Predictions of a model fitted to DFT for real and hypothetical materials (not simulated directly).

ML-r²SCAN gives ZrW/a-ZrO2 (remark: a learned potential made the glass; this method failed a lab check) an effective gate work function φm,eff of 3.72 eV.
ML-r²SCAN gives Mo3Mn on amorphous HfO2 (remark: a learned potential made the glass; this method failed a lab check) an effective gate work function φm,eff of 3.85 eV.